Machine-learning estimates, not calculations

Task: estimate the ML-estimated r2SCAN+rVV10 result for TaMoN(001) grown on BaO(100) (remark: this method failed a lab check: work of separation).
Answer: work of separation W$_{sep}$ 0.96 J/m2